Surrogate-model predictions

Calculations on the FeAl6 (100)/zinc telluride (110) interface with ML-r²SCAN+rVV10 (remark: this method failed a lab check: work of separation) yield an ideal work of separation (W_sep) of 0.98 J m⁻².
Calculations on the platinum manganese (001)/strontium peroxide (001) interface with ML-r²SCAN+rVV10 (remark: this method failed a lab check: work of separation) yield an ideal work of separation (W_sep) of 3.61 J m⁻².
With ML-r²SCAN+rVV10, we obtain for the CdZnTe2 (100) [zincblende (110)]/Ba2ZnN2 (110) interface an ideal work of separation (W_sep) of 0.72 J m⁻².
Calculations on the TaNi2 (112)/TiW (110) [bcc (110)] interface with ML-r²SCAN+rVV10 yield an ideal work of separation (W_sep) of 4.81 J m⁻².